# ML estimates for materials that may not exist

Calculations on an isolated Ba impurity in Bi (Fd-3m) with ML-r2SCAN yield a heat of solution from its element of -1.49 eV.

With ML-RPBE, we obtain for the (011) surface of Co4IrPd4 (Cmcm) an adsorption energy of CO by RPBE of -1.63 eV.

Calculations on Cs12Nb6In2Fe3Bi11 (Cm) with ML-r2SCAN+rVV10 yield a bulk modulus of 17.4 GPa.

Calculations on CuZrTe2S (Cm) with ML-r2SCAN+rVV10 yield an estimated band gap of 0.00 eV.

Calculations on Pb3MgK2O8 (P21) with ML-GW (G0W0 from r2SCAN) yield an estimated band gap of 2.65 eV.

Calculations on Cd2ZnS3 (I-4m2) with ML-r2SCAN+rVV10 yield a formation energy of -0.83 eV per atom.

Calculations on ZrS3(001) contacted by Ti3InN(100) with ML-r2SCAN+rVV10 with HSE06 band edges (remark: this method failed a lab check) yield an electron barrier of 0.13 eV.

Calculations on AgSr6N (C2/m) with ML-r2SCAN+rVV10 yield a plasma frequency of 2.21 eV.

Calculations on Cr_i migration in Ag2Cr9Zr4Ge7 (P1) (path: the easiest) with ML-r2SCAN on a learned potential's paths yield a migration barrier of 0.88 eV.

Calculations on 1L arsenene/HfN(100) with ML-r2SCAN+rVV10 yield a unrelaxed work of separation of 1.71 J/m².

Calculations on amorphous Lu0.36Al0.32Hf0.18Ti0.14O1.66 with ML-r2SCAN+rVV10 (remark: a learned potential made the glass) yield a density of 6.95 g/cm³.

Calculations on Te-site Ti in Al2Te5 (C2/m) with ML-r2SCAN+rVV10 with HSE06 band edges (remark: further charges may be stable) yield a transition level above valence band (0/-1) of 0.93 eV.

Calculations on In6Ba5O14 (Cmc21) with ML-r2SCAN yield a hole mass of 8.0 m_e.

With ML-HSE06 + SOC, we obtain for an AlxGa1−xAs (x = 0.875)/In0.5Al0.1875Ga0.3125P heterostructure, coherently strained to (001)-oriented GaAs (remark: this method failed a lab check) a hole barrier from the first layer into the second of 0.10 eV.

With ML-r2SCAN, we obtain for amorphous Si0.55Ca0.32Zn0.13O1.55 (remark: a learned potential made the glass) a static dielectric constant of 7.9.

With ML-r2SCAN with hybrid band edges, we obtain for a film of Sr2Nb2O7 on Si (remark: a learned potential made the glass; this method failed a lab check) an electron barrier of 0.91 eV.

With ML-HSE06, we obtain for BY3O6 (P21) an estimated band gap of 6.07 eV.

Calculations on an InxGa1−xAs (x = 0.125)/AlAs heterostructure, coherently strained to (001)-oriented GaAs0.625Sb0.375 with ML-HSE06 + SOC (remark: this method failed a lab check) yield an electron barrier from the first layer into the second of 0.43 eV.

Calculations on Al0.8125Ga0.1875N/In0.3125Al0.6875N on GaN(0001) with ML-HSE06 + SOC (remark: this method failed a lab check) yield a hole barrier from the first layer into the second of -0.45 eV.

Calculations on paired Na-on-Tm and Tm-on-Na antisites in W2TmNaO8 (P2/c) (charge: 0) with ML-r2SCAN yield an energy to exchange two nearby atoms of 1.20 eV.

With ML-r2SCAN, we obtain for CoPu3YC3 (Pm-3m) a formation energy of -0.24 eV per atom.

Calculations on Ba2Sc4MnCoS10 (Cc) with ML-r2SCAN and PBEsol+U yield an electronic permittivity of 8.5.

With ML-HSE06, we obtain for SnAmBaFr2Cl10 (I-4m2) an estimated band gap of 0.94 eV.

With ML-r2SCAN+rVV10 with HSE06 band edges, we obtain for monolayer PdS2 on Sb(0001) (remark: this method failed a lab check) an electron barrier of 0.47 eV.